Estimated by a model fitted to DFT

Q: What does ML-estimated hybrid DFT (HSE06) give for a defect pair of the Co interstitial and Ge replacing In in bixbyite indium oxide [#206]?
A: The binding energy (positive if they attract) (between neutral defects) is -0.16 eV.

Q: What does ML-hybrid DFT (HSE06) give for a defect pair of the Li interstitial and Si replacing As in zinc-blende gallium arsenide [#216]?
A: The binding energy (positive if they attract) (Si_As(-1) + Li_i(+1) → Si_As–Li_i(0)) is 0.37 eV.

Task: estimate the estimated hybrid DFT (HSE06) result for a defect pair of Ga replacing Zn and Ag replacing Zn in sphalerite zinc telluride.
Answer: binding energy (positive if they attract) (Fermi level at the conduction band's bottom) 0.04 eV

Q: What does ML-predicted hybrid DFT (HSE06) give for a defect pair of the Na interstitial and a substitutional Sb impurity in c-silicon?
A: The binding energy (positive if they attract) (Sb_Si(+1) + Na_i(+1) → Sb_Si–Na_i(+2)) is -0.39 eV.

Task: estimate the ML-predicted hybrid DFT (HSE06) result for a defect pair of the Na interstitial and the Mn interstitial in wurtzite gallium nitride.
Answer: binding energy (positive if they attract) (Fermi level at the valence band's top) -1.16 eV

Task: estimate the ML-hybrid DFT (HSE06) result for a defect pair of the Ni interstitial and a N-on-B antisite in h-boron nitride [#194].
Answer: binding energy (positive if they attract) (N_B(0) + Ni_i(+1) → N_B–Ni_i(+1)) 1.53 eV

Q: What does ML-estimated hybrid DFT (HSE06) give for interstitial C next to interstitial H in diamond-cubic Ge [Fd-3m]?
A: The binding energy (positive if they attract) (C_i(0) + H_i(-1) → C_i–H_i(-1)) is 2.01 eV.

Q: What does estimated hybrid DFT (HSE06) give for a defect pair of Sc replacing Cd and P replacing Te in zinc-blende cadmium telluride?
A: The binding energy (positive if they attract) (between neutral defects) is 2.01 eV.

Task: estimate the estimated hybrid DFT (HSE06) result for a defect pair of Sr replacing La and F replacing O in A-type lanthanum oxide.
Answer: binding energy (positive if they attract) (F_O(+1) + Sr_La(-1) → F_O–Sr_La(0)) 0.27 eV

Task: estimate the ML-estimated hybrid DFT (HSE06) result for Ta on Ga's site next to a vacancy of Ga in beta-Ga2O3 [C2/m].
Answer: binding energy (positive if they attract) (Ta_Ga(+2) + v_Ga(-2) → Ta_Ga–v_Ga(0)) 2.13 eV

Task: estimate the surrogate hybrid DFT (HSE06) result for Hf on Si's site next to P on N's site in Si2N2O [Cmc21].
Answer: binding energy (positive if they attract) (between neutral defects) -0.02 eV

Task: estimate the ML-estimated hybrid DFT (HSE06) result for a defect pair of an O self-interstitial and the Li interstitial in low quartz (silica).
Answer: binding energy (positive if they attract) (Li_i(+1) + O_i(-2) → Li_i–O_i(-1)) 3.05 eV

Q: What does ML-predicted hybrid DFT (HSE06) give for a defect pair of Se replacing Si and Se replacing C in 3C-silicon carbide?
A: The binding energy (positive if they attract) (between neutral defects) is 0.52 eV.

Task: estimate the ML-predicted hybrid DFT (HSE06) result for a defect pair of an O self-interstitial and C replacing O in corundum (alumina).
Answer: binding energy (positive if they attract) (C_O(+6) + O_i(0) → C_O–O_i(+6)) 2.26 eV

Q: What does ML-predicted hybrid DFT (HSE06) give for La on Hf's site next to Ni on Hf's site in monoclinic HfO2 [P21/c]?
A: The binding energy (positive if they attract) (La_Hf(-1) + Ni_Hf(-2) → La_Hf–Ni_Hf(-3)) is 0.02 eV.

Task: estimate the surrogate hybrid DFT (HSE06) result for a defect pair of the Be interstitial and Na replacing Al in w-aluminum nitride.
Answer: binding energy (positive if they attract) (Na_Al(-2) + Be_i(+2) → Na_Al–Be_i(0)) 3.38 eV

Task: estimate the estimated hybrid DFT (HSE06) result for a defect pair of Y replacing Be and an O-on-Be antisite in wurtzite beryllium oxide.
Answer: binding energy (positive if they attract) (O_Be(-2) + Y_Be(+1) → O_Be–Y_Be(-1)) 2.88 eV

Task: estimate the ML-hybrid DFT (HSE06) result for a defect pair of the Be interstitial and Ge replacing Ca in calcium fluoride [#225].
Answer: binding energy (positive if they attract) (Ge_Ca(-2) + Be_i(0) → Ge_Ca–Be_i(-2)) 1.9 eV

Task: estimate the ML-predicted hybrid DFT (HSE06) result for a defect pair of Zn replacing Ge and Mn replacing Ge in quartz-type germanium dioxide.
Answer: binding energy (positive if they attract) (Mn_Ge(+1) + Zn_Ge(0) → Mn_Ge–Zn_Ge(+1)) 0.88 eV

Task: estimate the ML-estimated hybrid DFT (HSE06) result for a defect pair of Mo replacing Sn and Hf replacing Sn in α-tin monoxide.
Answer: binding energy (positive if they attract) (Hf_Sn(0) + Mo_Sn(0) → Hf_Sn–Mo_Sn(0)) 0.09 eV

Q: What does ML-estimated hybrid DFT (HSE06) give for a defect pair of Te replacing S and Se replacing S in molybdenite (molybdenum disulfide) [#194]?
A: The binding energy (positive if they attract) (Se_S(0) + Te_S(0) → Se_S–Te_S(0)) is -0.11 eV.

Task: estimate the surrogate hybrid DFT (HSE06) result for a defect pair of F replacing Se and Al replacing Zn in sphalerite zinc selenide.
Answer: binding energy (positive if they attract) (Al_Zn(+1) + F_Se(+1) → Al_Zn–F_Se(+2)) -0.2 eV

Task: estimate the ML-estimated hybrid DFT (HSE06) result for a defect pair of Ge replacing Sn and Ga replacing Sn in rutile tin dioxide [#136].
Answer: binding energy (positive if they attract) (Fermi level at mid-gap) 0 eV

Task: estimate the ML-predicted hybrid DFT (HSE06) result for a defect pair of the Zr vacancy and Cu replacing Si in zirconium silicate [#141].
Answer: binding energy (positive if they attract) (Cu_Si(-1) + v_Zr(-4) → Cu_Si–v_Zr(-5)) -0.34 eV

Task: estimate the ML-estimated hybrid DFT (HSE06) result for C on Si's site next to vanadium (V, which isn't a vacancy) on Ge's site in zinc-blende SiGe [F-43m] (an ordered alloy).
Answer: binding energy (positive if they attract) (between neutral defects) 0.34 eV

Q: What does ML-predicted hybrid DFT (HSE06) give for a defect pair of W replacing Ti and Ga replacing Ti in rutile titanium dioxide?
A: The binding energy (positive if they attract) (Ga_Ti(-1) + W_Ti(-1) → Ga_Ti–W_Ti(-2)) is 0.01 eV.

Q: What does surrogate hybrid DFT (HSE06) give for a defect pair of Na replacing Ga and Mg replacing Ga in CuAu-I ordered InGaAs2 (ordered alloy)?
A: The binding energy (positive if they attract) (Fermi level at the conduction band's bottom) is -0.62 eV.

Q: What does surrogate hybrid DFT (HSE06) give for a defect pair of Re replacing Zn and Na replacing Zn in IGZO [#10] (ordered alloy)?
A: The binding energy (positive if they attract) (Na_Zn(-1) + Re_Zn(+3) → Na_Zn–Re_Zn(+2)) is 1.12 eV.

Task: estimate the surrogate hybrid DFT (HSE06) result for W on Hf's site next to a vacancy of Hf in HfZrO4 [Pc] (an ordered alloy).
Answer: binding energy (positive if they attract) (between neutral defects) 4.08 eV

Q: What does estimated hybrid DFT (HSE06) give for Fe on W's site next to Y on W's site in 2H-WS2 [P63/mmc]?
A: The binding energy (positive if they attract) (Fermi level at mid-gap) is 0.23 eV.

Task: estimate the ML-estimated hybrid DFT (HSE06) result for a defect pair of Hf replacing Mg and C replacing O in rock-salt magnesium oxide.
Answer: binding energy (positive if they attract) (C_O(+3) + Hf_Mg(+2) → C_O–Hf_Mg(+5)) -1.97 eV

Q: What does ML-predicted hybrid DFT (HSE06) give for a defect pair of the Cl interstitial and the Cl interstitial in cubic scandium oxide [#206]?
A: The binding energy (positive if they attract) (Cl_i(-1) + Cl_i(0) → Cl_i–Cl_i(-1)) is 0.66 eV.